Approximate values from a learned model.

When amorphous Se25H75 at 2.145 g/cm³ is calculated with ML-DFT-r2SCAN (remark: a learned potential made the glass), the static dielectric constant is 7.9.
We ran ML-DFT-r2SCAN on non-crystalline 48.1Ta2O5·31.1PbO·20.7TiO2 (remark: a learned potential made the glass) and found that its static dielectric constant is 21.3.